Machine-learning estimates, not calculations

Q: What does ML-predicted r²SCAN+rVV10 give for hexagonal Ta₂GaC(0001) covered by cubic ThP(100)?
A: The work of separation is 2.97 J m-2.

Task: estimate the ML-predicted r²SCAN+rVV10 result for P63/mmc WB2(0001) on R-3c Al2O3(0001) (remark: this method failed a lab check: work of separation).
Answer: work of separation 1.73 J m-2